Ba$_{6}$Tl$_{6}$PoGe$_{3}$Se$_{18}$ (Cmc2$_{1}$) by ML-r²SCAN => incompressibility 26 GPa
Fe$_{7}$Te$_{4}$S$_{6}$ (P$\bar{1}$) by ML-r²SCAN => incompressibility 29 GPa
La$_{3}$ZnAl$_{3}$ (C2/m) by ML-r²SCAN => incompressibility 50 GPa
Sr$_{2}$Y$_{6}$CuNi$_{2}$ (C2/m) by ML-r²SCAN => incompressibility 34 GPa